Properties predicted by machine learning for materials that may not exist (not first-principles results)

[ML-r2SCAN meta-GGA] Ga in Al at 500 K: free energy change per solute atom on segregation from the bulk to grain boundaries = -0.2 eV
[ML-r2SCAN meta-GGA] Sr5Tc10Ge6Sb4 in Cc: ΔHf = -0.4 eV atom⁻¹
[ML-r2SCAN meta-GGA] La2Zr3TiSiO13 in P21/c: static dielectric constant ε0 = 24
[ML-HSE06 hybrid DFT] SnP2N4(100) in Cmm2, from the bulk band edges: E_vac − E_VBM = 6.2 eV
[ML-HSE06 hybrid DFT] Ba2AsAt in R-3m: estimated E_gap = 1.8 eV
[ML-r2SCAN meta-GGA] melt-quenched amorphous Ti26.1Sc8.7O65.2 (remark: a learned potential made the glass): static dielectric constant = 29
[ML-r2SCAN+U] Rb2CoF6(331) in Fm-3m, from the bulk band edges: E_vac − E_VBM = 8.6 eV
[ML-r2SCAN meta-GGA] tetragonal dizinc titanate: estimated E_gap = 2.8 eV
[ML-r2SCAN with HSE06 band edges] NaLi3Ti2O6 in C2/m, Ce_Li defect, in the growth limit that most favours this defect (remark: further charges may be stable): ΔHf (EF = E_VBM + Eg/2) = -1.3 eV
[ML-r2SCAN+rVV10] H-phase Ti2AlN(0001)/cubic Ca3BiN(110) (remark: this method failed a lab check): work per unit area to separate the interface into two free surfaces = 1.2 J/m2
[ML-r2SCAN meta-GGA] Sb on top of ZnO(0001): interface energy per unit area = 0.9 J/m2
[ML-r2SCAN meta-GGA] fcc metallic silver, manganese dissolved at low concentration: dissolution energy from the elemental solute = 0.2 eV